Surrogate-model predictions

Pm-3m TmAu(110) deposited on Fddd Ag2SeO4(011) by estimated r2SCAN+rVV10 (remark: this method failed a lab check: work of separation) => work of separation 2.8 J/m²
P4mm BaTiO3(100) deposited on Pm-3m KMgH3(110) by estimated r2SCAN+rVV10 => work of separation 1.26 J/m²
P42/mnm IrO2(100) on Fd-3m Pd13Te3(111) by estimated r2SCAN+rVV10 => work of separation 2.07 J/m²
P6_3/mcm Mn5Ge3(10-10) deposited on F-43m SiC(110) by estimated r2SCAN+rVV10 (remark: this method failed a lab check: work of separation) => work of separation 2.46 J/m²
P-6m2 TaN(11-20) deposited on P6_3/mmc Co(0001) by estimated r2SCAN+rVV10 => work of separation 3.64 J/m²
Fm-3m Th(100) deposited on P4/mmm TiAl(101) by estimated r2SCAN+rVV10 => work of separation 2.66 J/m²
I4/mmm Rb2HgO2(001) deposited on Pnma LaYO3(100) by estimated r2SCAN+rVV10 => work of separation 0.31 J/m²
C2/m GaTe(20-1) deposited on Pnma SrZrO3(010) by estimated r2SCAN+rVV10 => work of separation 0.36 J/m²
P63/mmc Zn(0001) on Pm-3m AuZn(100) by estimated r2SCAN+rVV10 => work of separation 1.82 J/m²
tetragonal zirconia-structured ZrO2(101)/Hf(0001) interface by estimated r2SCAN+rVV10 (remark: this method failed a lab check: a work of adhesion's change between two substrates) => work of separation 2.35 J/m²
P6_3/mmc Er(0001) deposited on P4_2/nmc HfO2(101) by estimated r2SCAN+rVV10 (remark: this method failed a lab check: work of separation) => work of separation 2.3 J/m²
Fm-3m Li2S(110) deposited on Fd-3m ZnAl2O4(110) by estimated r2SCAN+rVV10 => work of separation 1.33 J/m²
tetragonal zirconia-structured HfO2(001)/Ce(001) interface by estimated r2SCAN+rVV10 (remark: this method failed a lab check: a work of adhesion's change between two substrates) => work of separation 1.99 J/m²
P6/mmm TiB2(10-12) deposited on Fd-3m C(111) by estimated r2SCAN+rVV10 (remark: this method failed a lab check: work of separation) => work of separation 5.47 J/m²
Cmcm NiB(111) deposited on Fm-3m Ag(110) by estimated r2SCAN+rVV10 => work of separation 2.18 J/m²
Cmc2_1 MoP2(010) deposited on Pm-3m CsHgF3(100) by estimated r2SCAN+rVV10 (remark: this method failed a lab check: work of separation) => work of separation 1.23 J/m²
SrF2(110)/Au(001) interface by estimated r2SCAN+rVV10 (remark: this method failed a lab check: a work of adhesion's change between two substrates) => work of separation 0.52 J/m²
Cmcm ZrSi2(010) deposited on P4/mmm BaNb7O9(001) by estimated r2SCAN+rVV10 => work of separation 1.9 J/m²
P6_3/mmc Zr(10-10) deposited on Cmc2_1 Ge2ON2(110) by estimated r2SCAN+rVV10 (remark: this method failed a lab check: work of separation) => work of separation 3.75 J/m²
I4/mmm TiAl3(112) deposited on R-3m BaGeF6(01-12) by estimated r2SCAN+rVV10 (remark: this method failed a lab check: work of separation) => work of separation 0.68 J/m²
Pm-3m TmMg(100) on R-3m Sr2NI(11-20) by estimated r2SCAN+rVV10 (remark: this method failed a lab check: work of separation) => work of separation 1.22 J/m²
P4/mmm CuAu(110) deposited on Pbam Ru5Si3(010) by estimated r2SCAN+rVV10 => work of separation 3.15 J/m²
P63/mcm Hf5Si3(10-10) on Fm-3m Co2FeAl(110) by estimated r2SCAN+rVV10 => work of separation 4.34 J/m²
YTaO4(−111)/Ce(001) interface by estimated r2SCAN+rVV10 (remark: this method failed a lab check: a work of adhesion's change between two substrates) => work of separation 1.47 J/m²